Estimates, from a fitted model

# ML-estimated band gap [eV]; ML-estimated Young's modulus [GPa]; ML-estimated Debye temperature [K]; ML-estimated room-temperature thermal conductivity [W/(m K)]
Tl0.9Ti0.1S (thallium titanium sulfide) = 1.41 24.2 132 0.34
LiSi3P3 = 2.08 88 471 10
K2ZnO2 = 3.73 51 309 2.5
P4S2.95Se0.05 = 2.53 16.2 201 2.5
Ce0.6Y0.4GeO3 = 2.73 131 405 3.0
InAg1.75Sb1.4375Y4.3125Se11 = 1.43 64 216 0.57
BaLaBO4 = 5.86 98 345 2.0
Na5ReP4 (Pmmn) = 1.21 37.0 263 2.0